{"compound": "triclinic Na4SeO5", "space_group": "P-1, No. 2", "method": "ML-DFT-HSE06", "predicted band gap [eV]": 3.74}
{"compound": "tetragonal Mo2CuCaO8", "space_group": "P-4m2, No. 115", "method": "ML-DFT-HSE06", "electronic permittivity": 3.59}
{"compound": "Ag2W2O7", "space_group": "P-1", "system": "neutral Ag vacancy, Ag-rich", "method": "ML-DFT-r2SCAN", "formation energy [eV]": 1.13}
{"compound": "rhombohedral Ir3Au2Ge", "space_group": "R-3m, No. 166", "method": "ML-DFT-r2SCAN", "plasma frequency [eV]": 4.95}
{"compound": "film of cubic GaSb (111)A on cubic Ca3SnO (110)", "method": "ML-r2SCAN+rVV10", "remark": "this method failed a lab check", "work of separation [J/m²]": 1.20}
{"compound": "monoclinic Ir2Y5O12", "space_group": "C2/m, No. 12", "system": "neutral O vacancy defect (Vac(O)), O-rich", "method": "ML-r2SCAN+rVV10", "formation energy [eV]": 3.22}
{"compound": "rhombohedral SnAu2Sb", "space_group": "R-3m, No. 166", "method": "ML-DFT-r2SCAN", "predicted band gap [eV]": 0.00}
{"compound": "tetragonal Zn4PdZr5", "space_group": "P4/mmm, No. 123", "method": "ML-DFT-r2SCAN", "predicted band gap [eV]": 0.00}
{"compound": "trigonal ScNa3Br6", "space_group": "P-31c, No. 163", "method": "ML-r2SCAN+rVV10", "mean electron effective mass [electron masses]": 16.7}
{"compound": "orthorhombic MoZr (112)", "space_group": "Cmmm, No. 65", "method": "ML-DFT-r2SCAN", "work function [eV]": 3.79}
{"compound": "Y2ZrIr3", "space_group": "P63/mmc", "method": "ML-DFT-r2SCAN", "formation energy [eV per atom]": -0.95}
{"compound": "Li4TaNb3O12", "space_group": "R3", "system": "W on Ta's site", "method": "ML-DD-RSH-CAM", "remark": "further charges may be stable", "transition level above valence band (+1/0) [eV]": 4.65}
{"compound": "monoclinic Ag7Ba8RbCl40", "space_group": "C2/c, No. 15", "method": "ML-DFT-r2SCAN", "hole mass [m_e]": 8.9}
{"compound": "tetragonal AlRaGeF", "space_group": "P4/nmm, No. 129", "method": "ML-DFT-r2SCAN", "remark": "without LO-TO splitting", "highest zone-center phonon frequency [cm⁻¹]": 322}
{"compound": "C4H11GaN2Pt2", "space_group": "P21/c", "method": "ML-r2SCAN+rVV10", "hole mass [m_e]": 1.90}
{"compound": "monoclinic PuY2K2S6 (101)", "space_group": "C2/m, No. 12", "system": "from the bulk band edges", "method": "ML-DFT-HSE06", "ionization potential [eV]": 5.76}
{"compound": "Ge/AlxGa1−xAs (x = 0.375) heterostructure grown on Al0.9375Ga0.0625As(001)", "method": "ML-HSE06 with spin–orbit coupling", "remark": "this method failed a lab check", "electron barrier from the first layer into the second [eV]": 0.25}
{"compound": "tetragonal HgMgGe2P4", "space_group": "I-4, No. 82", "system": "P vacancy defect (Vac(P)), in the growth that favours it most", "method": "ML-r2SCAN with HSE06 band edges", "remark": "further charges may be stable", "formation energy with Fermi level in mid gap [eV]": 1.89}
{"compound": "cubic SrF2 (110)/PbFCl-type BaHBr (101) heterojunction", "method": "ML-r2SCAN+rVV10 with HSE06 band edges", "valence offset (film less substrate) [eV]": -3.79}
{"compound": "Si (001) with a ScAl3 overlayer", "method": "ML-DFT-r2SCAN", "interface energy [J/m²]": 0.94}
{"compound": "β-(InxGa1−x)2O3 (x = 0.125)/β-Al1.25In0.5Ga0.25O3 heterostructure grown on β-In0.25Ga1.75O3(010)", "method": "an ML model of a dielectric-dependent hybrid with spin–orbit coupling", "remark": "this method failed a lab check", "electron barrier from the first layer into the second [eV]": 0.65}
{"compound": "PdS2 monolayer supported on Co (10-10)", "method": "ML-r2SCAN+rVV10 with HSE06 band edges", "remark": "this method failed a lab check", "electron barrier [eV]": 0.88}
{"compound": "tetragonal AgLaPb4Se6", "space_group": "I4_1/amd, No. 141", "method": "ML-r2SCAN+rVV10", "formation energy [eV per atom]": -0.91}
{"compound": "amorphous C54Si46 at 2.299 g/cm³", "method": "ML-r2SCAN+rVV10", "remark": "a learned potential made the glass", "formation energy [eV/atom]": 0.38}
{"compound": "amorphous Sb17Si17Te66", "method": "ML-DFT-HSE06", "remark": "a learned potential made the glass", "predicted gap without tail states [eV]": 1.50}
{"compound": "Mg", "space_group": "Fm-3m", "system": "dilute Co solute", "method": "ML-DFT-r2SCAN", "heat of solution from its element [eV]": 0.80}
{"compound": "orthorhombic Sc4Sr12As12Se9S27", "space_group": "Imma, No. 74", "method": "ML-r2SCAN+D4", "shear modulus [GPa]": 23.2}
{"compound": "Sc2NiO4", "space_group": "Cmce", "system": "neutral Ni vacancy, Ni-rich", "method": "ML-r2SCAN+U", "formation energy [eV]": 3.71}
{"compound": "amorphous Ge39Sb34Se27", "method": "ML-DFT-r2SCAN", "remark": "a learned potential made the glass", "static dielectric constant": 29.2}
{"compound": "amorphous As52Mg48 oxynitride with 35% N", "method": "ML-DFT-r2SCAN", "remark": "a learned potential made the glass", "predicted gap with tail states [eV]": 2.65}
{"compound": "CdZnTe2 (110) with a ScRh overlayer", "method": "ML-r2SCAN with HSE06 band edges", "remark": "this method failed a lab check", "electron barrier [eV]": 0.36}
{"compound": "amorphous Ti47Ir39Nb14 oxide", "method": "ML-r2SCAN with HSE06's shift", "remark": "a learned potential made the glass; this method failed a lab check", "predicted Tauc gap [eV]": 3.67}